A fitted model's guesses for real and hypothetical materials (not calculations).

| Formula | Space group | Functional | Result |
|---|---|---|---|
| SW₇ | P4/mmm | ML-DFT (r2SCAN) | electron-phonon resistivity at 300 K 19.1 micro-ohm cm |
| Ti₂Pd₃ on InAs (110) | - | ML-DFT (r2SCAN) | interfacial energy σ 0.33 J m⁻² |
| Sr₂Hf₂W₄C₇ | Pnma | ML-DFT (r2SCAN) | G 122 GPa |
| BaSr₁₁V₂₄O₇₂(102̄) surface | Pm | ML-r2SCAN+rVV10 | E_surf 0.60 J m⁻² |